Surrogate-model predictions for real and hypothetical materials (not first-principles results)

When K2NiO2 in C2, monoclinic is calculated with ML-r²SCAN+U, the vibrational free energy (200 K) is 24 meV/atom.

When N4Pt3 in Pm-3n, cubic is calculated with ML-DFT (r2SCAN), the vibrational free energy (200 K) is 69 meV/atom.

When Ag6CdF12 in P1, triclinic is calculated with ML-DFT (r2SCAN), the vibrational free energy (200 K) is 9 meV/atom.

We ran ML-r²SCAN+rVV10 on CuMgP in P31c, trigonal and found that its vibrational free energy (200 K) is 21 meV/atom.

We ran ML-r²SCAN+U on As2FeNaO7 in C2, monoclinic and found that its vibrational free energy (200 K) is 60 meV/atom.

When GaLi2Mo4O16Rb3 in I-42d, tetragonal is calculated with ML-DFT (r2SCAN), the vibrational free energy (200 K) is 47 meV/atom.

We ran ML-DFT (r2SCAN) on GaIr2Mn in I4/mmm, tetragonal and found that its vibrational free energy (200 K) is 7 meV/atom.

We ran ML-r²SCAN+rVV10 on HfK2Se3 in P21/m, monoclinic and found that its vibrational free energy (200 K) is -10 meV/atom.

We ran ML-r²SCAN+U on AlBa2O5Y in P21/m, monoclinic and found that its vibrational free energy (200 K) is 41 meV/atom.

We ran ML-DFT (r2SCAN) on NaMg2CoH8 in P-3m1 and found that its vibrational free energy (200 K) is 146 meV/atom.

We ran ML-DFT (r2SCAN) on La5NS4Se2 in C2/m, monoclinic and found that its vibrational free energy (200 K) is 7 meV/atom.

We ran ML-DFT (r2SCAN) on RaTiO3 in P21/m and found that its vibrational free energy (200 K) is 41 meV/atom.

When BeCsF3 in P212121, orthorhombic is calculated with ML-DFT (r2SCAN), the vibrational free energy (200 K) is 36 meV/atom.

When Pb2Zr in P422, tetragonal is calculated with ML-DFT (r2SCAN), the vibrational free energy (200 K) is -23 meV/atom.

We ran ML-DFT (r2SCAN) on Y2RuPtDy2 in I-42d and found that its vibrational free energy (200 K) is -17 meV/atom.

When Sn7SiO16 in C2 is calculated with ML-DFT (r2SCAN), the vibrational free energy (200 K) is 65 meV/atom.